# A fitted model's guesses (not first-principles results)

Q: What does ML-DFT-r2SCAN give for Ca3Ir4Si4 in Immm?
A: The formation energy per atom is -0.89 eV atom⁻¹.

Task: estimate the ML-r²SCAN+rVV10 result for In(101)/1L-BiOCl.
Answer: unrelaxed W_sep 0.29 J/m2

Task: estimate the ML-r²SCAN+rVV10 result for Cr3Se25Sn2Y10 in R-3m.
Answer: formation energy per atom -1.52 eV atom⁻¹

Task: estimate the ML-r²SCAN+D3 result for amorphous Sb31Ga25Se44 (remark: a learned potential made the glass).
Answer: estimated band gap Eg excluding band-tail states 1.42 eV